Q: What does ML-r²SCAN with HSE06's shift give for melt-quenched amorphous SiBaZrOxNy (Si:Ba:Zr = 40:38:22, O:N = 82:18) (remark: a learned potential made the glass; this method failed a lab check)?
A: The predicted Tauc gap is 4.21 eV.

Task: estimate the ML-r²SCAN+rVV10 result for I4/mcm Ta2Ni(110) on P42/mnm CoGa3(111) (remark: this method failed a lab check).
Answer: work of separation 4.43 J/m²

Task: estimate the ML-DFT-r2SCAN result for a Nb3In/ZnO (0001) stack.
Answer: interface energy -1.69 J/m²

Q: What does ML-r²SCAN+rVV10 with HSE06 band edges give for the ML Bi2Se3/Cd (10-10) interface (remark: this method failed a lab check)?
A: The electron barrier is -0.84 eV.

Q: What does ML-r²SCAN with HSE06 band edges give for a substitutional O impurity at the Sn site (O_Sn) in ordered BeSn0.5Si0.5As2 (I-4) (remark: further charges may be stable)?
A: The transition level above valence band (0/-1) is 0.75 eV.

Q: What does ML-DFT-r2SCAN give for BaCa6Se2O8F10 (C2)?
A: The hole mass is 11.0 m_e.

Task: estimate the ML-DFT-r2SCAN result for the Pt–Ge exchange defect in Pt2InGe (Pmmn) (charge: 0).
Answer: energy to exchange two nearby atoms 1.98 eV

Task: estimate the ML-DFT-r2SCAN result for V6Ag5Al (Immm).
Answer: bulk modulus 113 GPa